{"formula": "Zn3Cr2Ga6", "sg": "Pmmn", "xc": "ML-r²SCAN", "formation enthalpy [eV atom⁻¹]": -0.03}
{"formula": "bilayer FeNiSe4", "xc": "ML-r²SCAN+rVV10", "remark": "this method failed a lab check", "W_sep [J/m^2]": 0.507}
{"formula": "Sc₂Zn₄CdTe₅Se₃", "sg": "P-1", "xc": "ML-r²SCAN+rVV10", "estimated band gap E_g [eV]": 1.21}
{"formula": "La₂CoNi₃Sc₄", "sg": "P-4m2", "xc": "ML-r²SCAN", "formation enthalpy [eV atom⁻¹]": -0.24}
{"formula": "LaFe₂AsN", "sg": "Cmcm", "case": "neutral Fe monovacancy, Fe-rich chemical potentials", "xc": "ML-r²SCAN", "energy of formation [eV]": 0.49}
{"formula": "Na₅Ir₄O₁₂", "sg": "P-1", "case": "O vacancy hopping, path: the easiest", "xc": "ML-r²SCAN on a learned potential's paths", "migration barrier [eV]": 1.37}
{"formula": "Pd₇Ag(110) surface", "sg": "P4/mmm", "xc": "ML-r²SCAN", "surface energy [J/m^2]": 1.66}
{"formula": "amorphous Bi–Al–P–O (19.5 at.% Bi, 9.2 at.% Al, 8.1 at.% P and 63.2 at.% O)", "xc": "ML-r²SCAN+rVV10", "remark": "a learned potential made the glass", "density [g/cm3]": 6.35}
{"formula": "Ca₅Se₅S", "sg": "C2/m", "xc": "ML-HSE", "estimated band gap E_g [eV]": 2.16}
{"formula": "amorphous CoSiB (atomic ratio Co:Si:B = 86:6:8)", "xc": "ML-r²SCAN", "remark": "a learned potential made the glass", "density [g/cm3]": 8.42}
{"formula": "CaAg₆Au₆", "sg": "Immm", "xc": "ML-r²SCAN", "formation enthalpy [eV atom⁻¹]": -0.20}
{"formula": "SiGe (Ge content 6.25%)/SiGe (Ge content 31.25%) heterojunction (substrate: Si₀.₅Ge₀.₅(001))", "xc": "ML-HSE06 + SOC", "remark": "this method failed a lab check", "E_c(Si₀.₆₈₇₅Ge₀.₃₁₂₅) - E_c(Si₀.₉₃₇₅Ge₀.₀₆₂₅) [eV]": 0.23}
{"formula": "Ba2Zn3Se5", "sg": "C2", "xc": "ML-HSE", "estimated band gap E_g [eV]": 2.49}
{"formula": "amorphous AsSbTeSe (atomic ratio As:Sb:Te:Se = 10:7:70:13)", "xc": "ML-r²SCAN+D3", "remark": "a learned potential made the glass", "energy of formation (E_form) [eV atom⁻¹]": 0.07}
{"formula": "Sc₃ZnGa", "sg": "Pm-3m", "xc": "ML-r²SCAN, quasi-harmonic to first order", "mean linear thermal expansion coefficient at 300 K from r2SCAN [ppm/°C]": 11.8}
{"formula": "a-SiO₂/a-HfO₂ heterostructure with a ternary oxide interlayer of 75 cation% Sc and 25 cation% Tl", "xc": "ML-r²SCAN", "remark": "a learned potential made the glass; this method failed a lab check; the HfO2 is largely crystalline", "threshold voltage shift [V]": -0.397}
{"formula": "β-Al₀.₂₅In₀.₂₅Ga₁.₅O₃/β-AlGaO₃ heterojunction (substrate: β-AlIn₀.₂₅Ga₀.₇₅O₃(−201))", "xc": "an ML model of a dielectric-dependent hybrid + SOC", "remark": "this method failed a lab check", "E_c(β-AlGaO₃) - E_c(β-Al₀.₂₅In₀.₂₅Ga₁.₅O₃) [eV]": 0.73}
{"formula": "film of Ru(0001) on rutile-structured TiO₂(100)", "xc": "ML-r²SCAN+rVV10 with HSE06 band edges", "Φ_Bn [eV]": 0.50}
{"formula": "PrPd₂Au₄", "sg": "P1", "xc": "ML-r²SCAN", "intraband plasma frequency [eV]": 3.61}
{"formula": "amorphous Co75Ni10Hf15", "xc": "ML-r²SCAN", "remark": "a learned potential made the glass; the modulus is about 15% above a fully relaxed glass's", "elastic modulus (E) [GPa]": 148}
{"formula": "Sc₂PdRu", "sg": "P4/mmm", "xc": "ML-r²SCAN", "bulk modulus B_0 [GPa]": 137}
{"formula": "La₂OTe₂", "sg": "C2", "xc": "ML-r²SCAN", "formation enthalpy [eV atom⁻¹]": -2.58}
{"formula": "CoPd₄Si", "sg": "R3m", "xc": "ML-r²SCAN", "estimated band gap E_g [eV]": 0.00}
{"formula": "BaMo₂O₇(100) surface", "sg": "P2₁", "xc": "ML-r²SCAN", "surface energy [J/m^2]": 0.25}